Estimates, from a fitted model

# ML-estimated forbidden gap [electron volts]; ML-estimated Debye temperature [kelvins]; ML-estimated polycrystalline bulk modulus [GPa]
Eu2Si2O7 = 3.45 429 129
NiC2(SeN)2 = 2.23 215 20.5
CsInSnS4 = 2.77 170 18.0
LuBiW2O9 = 3.25 311 101
Sr2Zn2Cu2S5 = 2.56 309 63
CsYS2 = 3.89 268 46.1
RbNbTe2O7 = 3.69 277 38.3
K2La3Dy2Ga9S22 = 2.90 269 47.3
KIn(IO3)4 = 4.17 217 27.2
Mn0.05Se0.95Pb0.9S0.1 = 0.38 165 48.0
Ba0.75Eu0.25Ga2Se4 = 2.43 204 34.5
Rb6ZnO4 = 2.67 197 32.7
Cu3Sb6S10Br = 1.30 225 34.8
KAlS3 = 3.06 242 20.3
Na2N2Se7 = 2.18 173 16.8
Ga0.19In1.81Se3 = 1.85 186 34.0
Ho4Ga0.94In0.06SbS9 = 2.17 274 68
Ag7As0.97Sb0.03S6 = 1.02 169 46.1
Cu0.03Zn0.97I2 = 3.99 130 14.7
Y0.98In0.02SbO3 = 3.37 329 63
Cu6P0.02Ta0.98NbS8 = 2.53 265 45.8
MgZn2As2 = 1.10 298 62
LuSc2In2P3O15 = 5.13 504 143
Cd0.2In2.4Ag0.36Tl0.04S4 = 1.95 237 62
NaEu2DyO6 = 2.87 362 112
Al(CuSe)3 = 1.70 247 64
HPO2 (space group Imm2) = 7.29 267 12.9
KCdC0.87Si0.13O3F = 5.23 329 62
LaTm3S6 = 2.32 279 77
BaO0.99S0.01 = 4.19 287 74
SrAg0.03Cu0.97SeF (space group P4/nmm, #129) = 2.76 283 68
KBr2 = 2.66 130 11.8